Properties predicted by machine learning for materials that may not exist (not calculations):

Task: estimate the ML-r2SCAN+rVV10 with HSE06 band edges result for a RhTe2 contact to monolayer HfSe2 (remark: this method failed a lab check).
Answer: electron barrier 0.33 eV